# Output of a DFT surrogate for known or invented materials (not simulated directly)

[ML-DFT (r2SCAN)] Bi3Sb3Rh2O12 (R-3): static dielectric constant = 23.4
[ML-DFT (r2SCAN)] copper zinc tin sulphide (P-42c): static dielectric constant = 11.8
[ML-r²SCAN+U and PBEsol+U] Ba3Bi2WO9 (P63/mmc): static dielectric constant = 53.7
[ML-r²SCAN and HSE06] Sr2BNi2GaO7 (Ima2): static dielectric constant = 11.2